These calculated values have been blurred a little, so none is exact

Calculations on La migration by the interstitial mechanism in SiC (F-43m) (3C, charge +3) with approximate hybrid DFT (HSE06) yield an Em (3D) of 2.95 eV.
With approximate hybrid DFT (HSE06), we obtain for the (Sr_Hf + Cu_i) complex in m-hafnium oxide (remark: the host may rearrange around Sr_Hf(0)) a pairing energy for (Sr_Hf-Cu_i)[2+] from Sr_Hf[0] + Cu_i[2+] (positive = bound) of 0.62 eV.